# Predictions of a model fitted to DFT for possibly hypothetical materials (not calculations)

When amorphous Sn31As8S61 is calculated with ML-r2SCAN with HSE06's shift (remark: a learned potential made the glass; this method failed a lab check), the predicted Tauc gap is 1.46 eV.
We ran ML-r2SCAN with HSE06's shift on glassy 63SiO2-37HfO2 (mol%) (remark: a learned potential made the glass; this method failed a lab check) and found that its predicted Tauc gap is 6.17 eV.